Machine-learning estimates, not calculations

[estimated r²SCAN+rVV10] cubic HgF2(111)/α-CaF2(111) interface: interface separation energy = 1.05 J m⁻²